Surrogate-model predictions

* 4H-SiC, S_{C}-Se_{Si}: ML-predicted DFT-HSE06 (remark: shallow levels aren't counted) (4+/2+) transition level above the valence band 0.37 eV
* GaN, Te_{N}-Ni_{i}: ML-predicted DFT-HSE06 (remark: shallow levels aren't counted) (2+/+) double donor level above the valence band 1.31 eV
* alpha-Al2O3 (R-3c), Ge_{Al}-Cu_{i}: estimated DFT-HSE06 (remark: shallow levels aren't counted) (0/2−) transition level above the valence band 7.07 eV
* baddeleyite-type HfO2, N_{O}-N_{i}: surrogate DFT-HSE06 (remark: shallow levels aren't counted) (6+/4+) transition level above the valence band 0.53 eV
* Si, Co_{i}-Fe_{i}: ML-estimated DFT-HSE06 (remark: shallow levels aren't counted) (+/0) donor level above the valence band 1.02 eV